ML-HSE06+SOC gives the Ga₀.₁₈₇₅In₀.₈₁₂₅As/Cd₀.₀₆₂₅Mg₀.₉₃₇₅S₀.₄₃₇₅Se₀.₅₆₂₅ heterojunction (substrate: InP(001)) (remark: this method failed a lab check) a conduction-band offset (second layer minus the first layer) of 1.16 eV.

ML-HSE06+SOC predicts that the Al₀.₅₆₂₅Ga₀.₄₃₇₅As₀.₄₃₇₅Sb₀.₅₆₂₅/In₀.₄₃₇₅Al₀.₁₈₇₅Ga₀.₃₇₅As heterojunction (substrate: ZnSe₀.₉₃₇₅Te₀.₀₆₂₅(001)) (remark: this method failed a lab check) has a conduction-band offset (second layer minus the first layer) of -0.49 eV.

ML-HSE06+SOC gives the In₀.₆₂₅Al₀.₃₇₅As₀.₇₅P₀.₂₅/AlAs heterojunction (substrate: InP(001)) (remark: this method failed a lab check) a conduction-band offset (second layer minus the first layer) of 0.17 eV.

ML-HSE06+SOC gives the GaSb₀.₆₈₇₅As₀.₃₁₂₅/Al₀.₇₅In₀.₂₅P heterojunction (substrate: GaAs(001)) (remark: this method failed a lab check) a conduction-band offset (second layer minus the first layer) of -0.26 eV.

ML-HSE06+SOC predicts that Si0.21875Ge0.78125/Si0.25Ge0.75 on Si0.5Ge0.5(001) (remark: this method failed a lab check) has a conduction-band offset (second layer minus the first layer) of -0.01 eV.

ML-HSE06+SOC gives the Cd₀.₇₅Zn₀.₂₅Se/Al₀.₆₈₇₅In₀.₃₁₂₅As heterojunction (substrate: GaSb(001)) (remark: this method failed a lab check) a conduction-band offset (second layer minus the first layer) of 0.57 eV.

ML-HSE06+SOC gives the Al₀.₆₈₇₅In₀.₃₁₂₅As/AlP₀.₁₈₇₅As₀.₈₁₂₅ heterojunction (substrate: AlAs₀.₅P₀.₅(001)) (remark: this method failed a lab check) a conduction-band offset (second layer minus the first layer) of -0.10 eV.

ML-HSE06+SOC gives the In₀.₀₆₂₅Al₀.₀₆₂₅Ga₀.₈₇₅N/Ga₀.₂₅Al₀.₇₅N heterojunction (substrate: In₀.₃₇₅Al₀.₅Ga₀.₁₂₅N(101̄0)) (remark: this method failed a lab check) a conduction-band offset (second layer minus the first layer) of 0.78 eV.

ML-HSE06+SOC predicts that In0.3125Ga0.6875As0.625P0.375/AlAs on InP(110) (remark: this method failed a lab check) has a conduction-band offset (second layer minus the first layer) of 0.65 eV.

ML-HSE06+SOC gives the AlSb₀.₄₃₇₅As₀.₅₆₂₅/AlSb heterojunction (substrate: GaSb(110)) (remark: this method failed a lab check) a conduction-band offset (second layer minus the first layer) of 0.34 eV.

ML-HSE06+SOC gives InP/Cd0.8125Mg0.1875Se on GaSb(001) (remark: this method failed a lab check) a conduction-band offset (second layer minus the first layer) of 0.04 eV.

ML-HSE06+SOC gives the InP₀.₂₅As₀.₇₅/In₀.₈₇₅Ga₀.₁₂₅As₀.₅P₀.₅ heterojunction (substrate: InP(001)) (remark: this method failed a lab check) a conduction-band offset (second layer minus the first layer) of 0.13 eV.